Predictions of a model fitted to DFT

BiIn2Se4F (space group Pnma) | ML-r2SCAN shifted to the HSE06 gap + spin-orbit coupling | refractive index n (λ → ∞): 3.06
FrGaSe2 (space group C2/c) | ML-r2SCAN+rVV10 shifted to the HSE06 gap | refractive index n (λ → ∞): 2.15
Cu2MgGeSe2S2 (space group Fmm2) | ML-r2SCAN shifted to the HSE06 gap | refractive index n (λ → ∞): 2.70
Fr6NiH8 (space group Fm-3m) | ML-r2SCAN shifted to the HSE06 gap | refractive index n (λ → ∞): 1.83